Estimated by a model fitted to DFT

1. CuAu(101) on a NaTaO3(120) substrate: ML-estimated r2SCAN+rVV10 (remark: this method failed a lab check: a work of adhesion's change between two substrates) ideal work of separation 0.55 J m⁻²
2. hexagonal Ti2GaC(0001)/hexagonal CdS(0001)A junction: ML-estimated r2SCAN+rVV10 (remark: this method failed a lab check: work of separation) ideal work of separation 3.78 J m⁻²
3. P-3m1 SrMg2N2(0001) on R3m InSe(0001): ML-estimated r2SCAN+rVV10 ideal work of separation 0.44 J m⁻²
4. Li(110) on an α-cristobalite-structured SiO2(101) substrate: ML-estimated r2SCAN+rVV10 (remark: this method failed a lab check: a work of adhesion's change between two substrates) ideal work of separation 0.42 J m⁻²